Estimates from a network trained on simulations for possibly hypothetical materials

[ML-r2SCAN+rVV10] sodium indium iodide NaIn₂I₃ in #71: m_h = 0.4 m_e
[ML-r2SCAN+U+rVV10] rubidium copper vanadium chloride Rb₂CuVCl₆ in #164: m_h = 5 m_e
[ML-r2SCAN+rVV10] rubidium potassium calcium bromide Rb₂K₂CaBr₆ in #12: m_h = 4 m_e
[ML-r2SCAN+rVV10] SnGe₂S₆ in #143: m_h = 1.9 m_e
[ML-r2SCAN] Ca₇In₄Cl₄O₁₁ in #150: m_h = 4 m_e
[ML-r2SCAN] Y₄SeS₅ in #12: m_h = 1.1 m_e
[ML-r2SCAN+rVV10] RbTlB2Cl8 in P-3: m_h = 4 m_e
[ML-r2SCAN] FrCaAsO4 in P21/m: m_h = 7 m_e
[ML-r2SCAN+rVV10] SrAcAlS4 in P21/m: m_h = 0.7 m_e
[ML-r2SCAN+rVV10] sodium fluoride NaF₂ in #58: m_h = 10 m_e
[ML-r2SCAN+rVV10] cadmium zinc hafnium sulfide Cd₂ZnHfS₅ in #36: m_h = 1.0 m_e
[ML-r2SCAN+rVV10] Cs3Pa2UAs6 in C2/m: m_h = 2.6 m_e
[ML-r2SCAN+rVV10, averaged at 300 K] KGaHf2O6 in Cmcm: mean hole effective mass m_h* = 2.8 m_e
[ML-r2SCAN+rVV10] Na2CaNpS4 in P2/m: m_h = 2.4 m_e
[ML-r2SCAN+rVV10] rubidium cadmium yttrium chloride RbCdYCl₆ in #163: m_h = 12 m_e
[ML-r2SCAN] lithium calcium bismuth oxide LiCa₃BiO₆ in #15: m_h = 3 m_e